Surrogate-model predictions for materials that may not exist (not calculations):

[ML-r²SCAN+rVV10] tetragonal In₂AlSb₃ [I4̄m2, #119], V_Al⁰ center, Al-rich conditions: E_form = 2.58 eV
[ML-r²SCAN] rhombohedral La₂Mg₃N₄ [R3̄m, #166], V_N⁰ center, N-rich conditions: E_form = 3.05 eV
[ML-r²SCAN] orthorhombic YSbO₃ [Pnma, #62], V_O⁰ center, O-rich conditions: E_form = 4.29 eV
[ML-r²SCAN] rhombohedral GaTiN₂ [R3̄m, #166], V_Ga⁰ center, Ga-rich conditions: E_form = -0.73 eV
[ML-r²SCAN] CaZr4C4 [I4/m], neutral C vacancy, C-rich: E_form = 1.66 eV
[ML-r²SCAN] Y3CoO6 [Cmc21], neutral O vacancy, O-rich: E_form = 3.51 eV
[ML-r²SCAN+rVV10] TlDyTe2 [R-3m], neutral Tl vacancy, Tl-rich: E_form = 0.49 eV
[ML-r²SCAN] Sr3Ru2S7 [I4/mmm], neutral S vacancy, S-rich: E_form = 1.04 eV
[ML-r²SCAN+rVV10] InPS [P-3m1], neutral S vacancy, S-rich: E_form = 1.78 eV
[ML-r²SCAN] monoclinic CaPb₂IrO₆ [P2₁/c, #14], V_O⁰ center, O-rich conditions: E_form = 1.53 eV
[ML-r²SCAN] tetragonal VPd₄Pt [I4̄2m, #121], v_V⁰ center, V-rich conditions: E_form = 2.46 eV
[ML-r²SCAN] orthorhombic Ba₂Hg₂F₉ [Pnma, #62], V_Hg⁰ center, Hg-rich conditions: E_form = 4.53 eV
[ML-HSE06] tetragonal ordered Mg₀.₄Zn₀.₆Se [I4̄m2, #119], V_Se⁰ center, Se-rich conditions: E_form = 3.94 eV
[ML-r²SCAN] trigonal CuPdBeO₆ [P3̄m1, #164], V_O⁰ center, O-rich conditions: E_form = 0.01 eV
[ML-r²SCAN] monoclinic ZrN₂O₅ [P2, #3], V_O⁰ center, O-rich conditions: E_form = 1.98 eV
[ML-r²SCAN] Ba2PtAu [Amm2], neutral Au vacancy, Au-rich: E_form = 1.39 eV